Surrogate-model predictions for possibly hypothetical materials (not first-principles results):

Task: estimate the ML-DFT (r2SCAN) result for 3C-SiC(110) covered by CuS.
Answer: interfacial energy 1.65 J/m²